Within ML-r2SCAN with HSE06's shift, amorphous Si87La13 oxynitride with 60% N (remark: a learned potential made the glass; this method failed a lab check) is found to have a predicted Tauc gap of 4.7 eV.
In-As-Sn glass (29 at.% As and 21 at.% Sn, balance In) was studied in ML-r2SCAN with HSE06's shift (remark: a learned potential made the glass; this method failed a lab check), where its predicted Tauc gap equals 0.4 eV.
amorphous Cu62Ta38 oxynitride with 28% N was studied in ML-r2SCAN with HSE06's shift (remark: a learned potential made the glass; this method failed a lab check), where its predicted Tauc gap equals 3.2 eV.
Within ML-r2SCAN with HSE06's shift, amorphous Si-Zr-Hf-O (cation ratio Si:Zr:Hf = 52:24:24) (remark: a learned potential made the glass; this method failed a lab check) is found to have a predicted Tauc gap of 5.7 eV.
amorphous tellurium zinc aluminum oxide (Te₀.₄₉Zn₀.₄₆Al₀.₀₅O₁.₅₁₅) was studied in ML-r2SCAN with HSE06's shift (remark: a learned potential made the glass; this method failed a lab check), where its predicted Tauc gap equals 3.7 eV.
amorphous Te83Ge7Mo7Al3 oxide was studied in ML-r2SCAN with HSE06's shift (remark: a learned potential made the glass; this method failed a lab check), where its predicted Tauc gap equals 3.5 eV.
amorphous niobium zirconium barium oxide (Nb₀.₆₃Zr₀.₂₂Ba₀.₁₅O₂.₁₆₅) was studied in ML-r2SCAN with HSE06's shift (remark: a learned potential made the glass; this method failed a lab check), where its predicted Tauc gap equals 4.4 eV.
Within ML-r2SCAN with HSE06's shift, amorphous Si87Hf13 oxynitride with 65% N (remark: a learned potential made the glass; this method failed a lab check) is found to have a predicted Tauc gap of 4.0 eV.
Within ML-r2SCAN with HSE06's shift, amorphous Si81Zn19 oxynitride with 75% N (remark: a learned potential made the glass; this method failed a lab check) is found to have a predicted Tauc gap of 4.2 eV.
Within ML-r2SCAN with HSE06's shift, amorphous Si61Ti16Al15P8 oxide (remark: a learned potential made the glass; this method failed a lab check) is found to have a predicted Tauc gap of 4.7 eV.
Within ML-r2SCAN with HSE06's shift, amorphous silicon aluminum phosphorus oxide (Si₀.₆Al₀.₂₁P₀.₁₉O₁.₉₉) (remark: a learned potential made the glass; this method failed a lab check) is found to have a predicted Tauc gap of 7.3 eV.
amorphous Ge-Si-O (cation ratio Ge:Si = 71:29) was studied in ML-r2SCAN with HSE06's shift (remark: a learned potential made the glass; this method failed a lab check), where its predicted Tauc gap equals 5.3 eV.